# Estimates from a network trained on simulations for known or invented materials (not calculations)

| Compound | Symmetry | System | Method | Remark | Result |
|---|---|---|---|---|---|
| Sn₅Sb₃Ir₃ | R-3m, no. 166 | - | ML-HSE06 | - | predicted band gap 0.00 eV |
| ErAu₂ in contact with O-terminated diamond(001) | - | - | ML-r²SCAN with HSE06 band edges | this method failed a lab check; 4f levels left out | Schottky barrier Φ_n 3.94 eV |
| PdCaF6 | P21/c | - | ML-r2SCAN | without LO-TO splitting | ω_max(Γ) 630 cm⁻¹ |
| Pt₇ReSi₁₆ | P4/mmm, no. 123 | - | ML-PBEsol | - | bulk modulus 176 GPa |
| Ti2MoNi | P4/mmm | (001) surface | ML-r2SCAN | - | work function φ 4.14 eV |
| Ta(BF₄)F₄ | P2₁/c, no. 14 | - | ML-r²SCAN+rVV10 | - | E_f -3.35 eV atom⁻¹ |
| amorphous Si₀.₈₂B₀.₁₈O₁.₂₇₃N₀.₄₂₄ | - | - | ML-r²SCAN+rVV10 | a learned potential made the glass | material density 2.33 g/cm³ |
| SrZr₂O₅ | P6₃, no. 173 | at 300 K | ML-r2SCAN | - | lattice thermal conductivity κ_pure of isotopically pure material 2.65 W/m·K |
| Cs₃Rb₃Mg₄Cl₁₄ | P1, no. 1 | - | ML-r²SCAN and r²SCAN+rVV10 | - | static dielectric constant κ 6.8 |
| AlAs/ZnSe0.6875Te0.3125 on GaAs(001) | - | - | ML-HSE06+SOC | this method failed a lab check | conduction band lineup (second layer measured from the first layer) -0.02 eV |
| AgIn3As2Te2 | P-4m2 | (001) surface | ML-r²SCAN+rVV10 | - | ionization potential 5.44 eV |
| amorphous Si71Co17Y12 oxide | - | - | ML-r2SCAN | a learned potential made the glass | static dielectric constant ε_0 6.03 |
| LiSrScF6 | P-31c | - | ML-HSE06 | - | predicted band gap 9.68 eV |
| Rb₃V₅O₁₄ | P31m, no. 157 | at 300 K | ML-r2SCAN | - | lattice thermal conductivity κ_pure of isotopically pure material 1.01 W/m·K |
| KScS2 | R-3m | (10-11) surface | ML-r²SCAN+rVV10 | - | ionization potential 4.54 eV |
| Pb15InTe16 | Im-3m | - | ML-r2SCAN | - | mean linear CTE at 300 K 20.9 10⁻⁶/K |